Nd3CuGeSe7 [P63, #173], fluorine incorporated on the selenium sublattice by ML-r2SCAN with HSE06 band edges (remark: further charges may be stable; 4f levels left out) → (0/-1) defect level above the top of the valence band 1.20 eV
CrPTe(100) surface [#14] by ML-r2SCAN meta-GGA → surface energy 0.47 J m⁻²
SiO$_{2}$/HfO$_{2}$ (amorphous, oxide dipole layer with W/V = 50/50) by ML-r2SCAN meta-GGA (remark: a learned potential made the glass; this method failed a lab check; the HfO2 is largely crystalline) → change in threshold voltage -0.221 V
AlGaAsP [#25] by ML-r2SCAN, quasi-harmonic to first order → mean linear thermal expansion coefficient at 300 K from r2SCAN 4.8 10⁻⁶/K